# Predictions of a model fitted to DFT for possibly hypothetical materials (not simulated directly)

We ran ML-r²SCAN with HSE06's shift on amorphous B61Al30Cu9 oxide (remark: a learned potential made the glass; this method failed a lab check) and found that its predicted Tauc gap is 5.10 eV.